Estimates for ideal, clean interfaces

compound, theory, remark, work of separation [J/m²]
Rb2O(111) with a ScSi(010) overlayer, estimated r2SCAN+rVV10, this method failed a lab check: work of separation, 0.45
R-3m Pt3Te4(0001) on Fm-3m HfO2(110), estimated r2SCAN+rVV10, this method failed a lab check: work of separation, 0.62
WP2(021) with a NiSi(001) overlayer, estimated r2SCAN+rVV10, -, 2.69
Hf2S(0001) with a NbAs2(001) overlayer, estimated r2SCAN+rVV10, -, 4.03
W2C(010) with a HoTl(111) overlayer, estimated r2SCAN+rVV10, -, 3.74
Zr(10-11) with a PtCoO2(0001) overlayer, estimated r2SCAN+rVV10, -, 7
LiO(10-10) with a MgTe(10-10) overlayer, estimated r2SCAN+rVV10, -, 0.64
Al(111) on V2C(110) (ζ-Fe2N structure), estimated r2SCAN+rVV10, "this method has passed no lab check, and failed one on pairs that react", 3.86
Ga(010) on Ti-ended Ti5Si3(10−11) (Mn5Si3 structure), estimated r2SCAN+rVV10, "this method has passed no lab check, and failed one on pairs that react", 3.11
Ta2AlC(0001) with a PtCoO2(01-12) overlayer, estimated r2SCAN+rVV10, -, 4.35
R-3c Ga2O3(01-12) on Pnma Sr2Si(001), estimated r2SCAN+rVV10, -, 1.8
Pb(001)/SiO2(001) (α-cristobalite type) interface, estimated r2SCAN+rVV10, this method failed a lab check: a work of adhesion's change between two substrates, 0.8
NaScO2(10-14) with a Ge(100) overlayer, estimated r2SCAN+rVV10, -, 0.64
GdAlO3(001) with a cubic C(100) overlayer, estimated r2SCAN+rVV10, -, 2.16
Mo5Si3(100) with a hexagonal C(0001) overlayer, estimated r2SCAN+rVV10, -, 0.75
NaLuS2(10-14) with a Bi2Se3O10(100) overlayer, estimated r2SCAN+rVV10, -, 0.7